Estimates from a network trained on simulations for materials that may not exist (not simulated directly)

compound; space group; method; remark; predicted VBM–CBM gap [eV]
PSnS2; Pmc2_1; ML-hybrid DFT (HSE06); -; 0.68
Cs3Ta3Ti3GaBiO18; Pnma; ML-hybrid DFT (HSE06); -; 4.22
Dy6H8O3Cl4; P3m1; ML-hybrid DFT (HSE06); 4f levels left out; 3.17
Cs3Ca2PbF9; P-3m1; ML-hybrid DFT (HSE06); -; 6.58